Estimates for ideal, clean interfaces

{"formula": "Ti(0001) bonded to Mg-terminated KMgF3(001)", "xc": "ML-predicted r2SCAN+rVV10", "remark": "this method failed a lab check: a work of adhesion's change between two substrates", "separation work [J/m²]": 0.79}
{"formula": "cubic Ag2O(110) on a cubic CdF2(110) substrate", "xc": "ML-predicted r2SCAN+rVV10", "ideal work of separation (W_sep) [J/m²]": 1.07}
{"formula": "F-43m SiGe(110) on F-43m BeTe(110)", "xc": "ML-predicted r2SCAN+rVV10", "ideal work of separation (W_sep) [J/m²]": 1.79}
{"formula": "Al(111) on Li2CO3(001) (zabuyelite structure)", "xc": "ML-predicted r2SCAN+rVV10", "remark": "this method failed a lab check: a work of adhesion's change between two substrates", "separation work [J/m²]": 0.34}